Machine-learning estimates, not calculations

compound & functional & remark & work per unit area to separate the interface into two free surfaces [J m-2] \\
\hline
VNi$_3$(112) on top of VTc(110) & ML-predicted r2SCAN+rVV10 & - & 5.38 \\
Fm-3m Au(100) on F-43m CuI(100) & ML-predicted r2SCAN+rVV10 & this method failed a lab check: work of separation & 1.02 \\
P63/mmc Ta4AlC3(0001) on Pm-3m HfRu(110) & ML-predicted r2SCAN+rVV10 & - & 4.61 \\
Fm-3m Pt(111) on P3121 GeO2(10-10) & ML-predicted r2SCAN+rVV10 & this method failed a lab check: work of separation & 2.63 \\